Compound	Space group	Case	Theory	Remark	Result
amorphous Al50Hf27Y23 oxynitride with 46% N	-	-	ML-r2SCAN with HSE06's shift	a learned potential made the glass; this method failed a lab check	predicted Tauc gap energy ET 3.8 eV
tetragonal Al₂S₃	I4₁/amd	C at the S position	ML-r2SCAN with HSE06 band edges	further charges may be stable	E(0/-1) - E_VBM 0.9 eV
monoclinic NaMnMoO₅	Cm	-	ML-r2SCAN+U	-	K0 63 GPa
monoclinic LiSr₂B₅O₁₀	P2₁/m	Li–B antisite pair, charge: 0	ML-r²SCAN	-	total energy change on exchanging the positions of two nearby atoms 2.0 eV
orthorhombic Si₂CN₄(100) covered by cubic LaSn₃(111)	-	-	ML-r2SCAN+rVV10	this method failed a lab check	work of separation W_sep 1.1 J/m^2
rhombohedral Sr₆Ti₆AlCd₅In	R3m	-	ML-r²SCAN	-	K0 42 GPa
orthorhombic Lu₂TeS₂	Immm	missing S atom	ML-HSE06	further charges may be stable	E(+1/0) - E_VBM 1.9 eV
NaSrBe2(BO3)2F	Cc	-	ML-r²SCAN	without LO-TO splitting	ω_max(Γ) 1357 cm-1